Surrogate-model predictions

| Crystal | Space group | Case | Theory | Migration barrier [eV] |
|---|---|---|---|---|
| ZnSe | F-43m | Si migration by the vacancy mechanism, zinc-blende, on Zn's site, paired with a vacancy of Zn, charge 0 | ML-estimated r2SCAN | 2.01 |
| Sc2O3 | Ia-3 | Ni migration by the interstitial mechanism, bixbyite, charge +1 | ML-estimated r2SCAN | 1.02 |
| garnet Y3Al5O12 | - | diffusion of interstitial Cr, +3 charge state | ML-estimated HSE06 | 1.17 |
| β-Si3N4 | - | diffusion of interstitial Zn, +2 charge state | surrogate r2SCAN | 0.03 |
| SiC | F-43m | F migration by the interstitial mechanism, 3C, charge +1 | ML-HSE06 | 2.73 |
| ordered zinc-blende Si0.5Ge0.5 | - | diffusion of interstitial Nb, +2 charge state | ML-predicted r2SCAN | 2.05 |
| orthorhombic YF3 | - | diffusion of interstitial W, neutral | ML-estimated HSE06 | 1.3 |
| hexagonal La2O3 | - | diffusion of interstitial Pd, +3 charge state | estimated r2SCAN | 1.39 |
| GaP | - | diffusion of the N_P-Va_P complex, +1 charge state | ML-estimated r2SCAN | 2.71 |
| C54 TiSi2 | - | diffusion of the S_Si-Va_Si complex | ML-r2SCAN | 0.98 |
| AlN | - | diffusion of interstitial As, +3 charge state | ML-predicted HSE06 | 1.58 |
| bulk 2H-WSe2 | - | diffusion of interstitial Sb, +3 charge state | estimated r2SCAN | 1.5 |
| polar orthorhombic HfO2 | - | diffusion of the P_O-Va_O complex, +1 charge state | ML-estimated HSE06 | 1.7 |
| In2O3 | Ia-3 | N migration by the interstitial mechanism, bixbyite, charge +1 | ML-predicted HSE06 | 1.8 |
| fluorite-type NiSi2 | - | diffusion of the B_Ni-Va_Ni complex | surrogate r2SCAN | 2.48 |
| Co | P63/mmc | Si migration by the vacancy mechanism, hcp, on Co's site, paired with a vacancy of Co | estimated r2SCAN | 0.81 |
| rutile SnO2 | - | diffusion of interstitial Pd, +3 charge state | surrogate HSE06 | 0.93 |
| zircon-type ZrSiO4 | - | diffusion of interstitial C, -2 charge state | ML-predicted HSE06 | 1.33 |
| tetragonal SnO | - | diffusion of interstitial Ti, +4 charge state | surrogate r2SCAN | 1.15 |
| zinc-blende BAs | - | diffusion of interstitial Se, +2 charge state | ML-r2SCAN | 2.03 |
| zinc-blende BN | - | diffusion of interstitial Au, -1 charge state | ML-r2SCAN | 2.8 |
| diamond-cubic C | - | diffusion of interstitial Pt, +1 charge state | ML-estimated r2SCAN | 3.42 |
| tetragonal SrTiO3 | - | diffusion of interstitial I, -1 charge state | surrogate r2SCAN | 1.48 |
| wurtzite BeO | - | diffusion of the P_O-Va_O complex, +1 charge state | ML-estimated HSE06 | 2.98 |